Estimates for ideal, clean interfaces

We ran surrogate r²SCAN+rVV10 on a Rh2P(100)/Ba2CaWO6(110) stack (remark: this method failed a lab check: work of separation) and found that its work of separation is 1.74 J/m².

When P-31c Ti3O(10-10) on Pm-3m VIr3(110) is calculated with surrogate r²SCAN+rVV10, the work of separation is 5.23 J/m².

We ran surrogate r²SCAN+rVV10 on a cubic GeTe(110)/XeF2(101) stack and found that its work of separation is 0.29 J/m².

We ran surrogate r²SCAN+rVV10 on Li(110) on PdSi(111) (MnP structure) (remark: this method has passed no lab check, and failed one on pairs that react) and found that its work of separation is 2.34 J/m².

When the Mo(110)–Hf-ended SrHfO3(010) interface is calculated with surrogate r²SCAN+rVV10 (remark: this method failed a lab check: a work of adhesion's change between two substrates), the work of separation is 1.77 J/m².

When a Pd3S(001)/IrSi(011) stack is calculated with surrogate r²SCAN+rVV10, the work of separation is 2.6 J/m².

When a Cr(100)/TiGa3(101) stack is calculated with surrogate r²SCAN+rVV10, the work of separation is 2.95 J/m².

We ran surrogate r²SCAN+rVV10 on P-3m1 Ni2In3(10-10) on I41/amd YSi2(001) and found that its work of separation is 2.42 J/m².

We ran surrogate r²SCAN+rVV10 on the Pb(001)–IrO2(100) interface (remark: this method has passed no lab check, and failed one on pairs that react) and found that its work of separation is 1.73 J/m².

When a Co2FeAl(111)/CaO(100) stack is calculated with surrogate r²SCAN+rVV10 (remark: this method failed a lab check: work of separation), the work of separation is 1.45 J/m².

When a MoGe2(001)/BaF2(110) stack is calculated with surrogate r²SCAN+rVV10 (remark: this method failed a lab check: work of separation), the work of separation is 0.68 J/m².

When a Co2FeAl(110)/CuTe(001) stack is calculated with surrogate r²SCAN+rVV10, the work of separation is 1.25 J/m².

We ran surrogate r²SCAN+rVV10 on a PtS(100)/trigonal Pr2O3(0001) stack and found that its work of separation is 1.42 J/m².

We ran surrogate r²SCAN+rVV10 on C2/m Ga4GeO8(001) on Cmc21 Rb2S3(110) and found that its work of separation is 0.76 J/m².

We ran surrogate r²SCAN+rVV10 on the Bi(0001)–C54-type TiSi2(010) interface (remark: this method has passed no lab check, and failed one on pairs that react) and found that its work of separation is 0.93 J/m².

We ran surrogate r²SCAN+rVV10 on a CoGe2(110)/SrAg5(10-10) stack and found that its work of separation is 1.96 J/m².